Estimates, from a fitted model

For each compound: ML-estimated static dielectric constant; ML-estimated Vickers hardness [GPa]; ML-estimated optical dielectric constant; ML-estimated formation energy [eV/atom]; ML-estimated modulus of compression [GPa]
Zn0.4Hg0.6Te, 15.5 0.65 10.5 -0.32 44
NdKInAsO5, 14.5 4.8 3.82 -2.35 90
MgMnO6Pr2, 20.5 10 4.81 -3.15 160
Ti0.2Sn0.8PbO3 (P4mm), 183 4.4 5.5 -1.79 100
CaS4Y2, 14.3 3.2 5.6 -2.40 69
BaO8SrW2, 9.5 3.8 3.53 -2.79 66
monoclinic PbRb2S3 (C2/c, #15), 9.5 1.0 4.26 -0.89 18
Al0.6Ho0.4N, 17.1 14 5.2 -1.74 160
Na3O9Sc5, 15.6 6.7 3.58 -3.33 120
NbNdS6Sr2, 28.2 2.9 7.3 -1.93 66
GaGeHO5Zn, 8.0 6.8 3.06 -1.89 100
Li0.36Na0.04WO3, 27.9 6.6 4.81 -2.22 100
MgO8Ta2Ti, 27.5 10 4.69 -3.16 180
ScTiTaO6, 39.5 9 5.0 -3.39 180
AlClDyLiO6, 8.7 4.9 2.90 -2.26 72
Ba4Ca3IrO19Ta4, 23.6 8 4.27 -3.11 120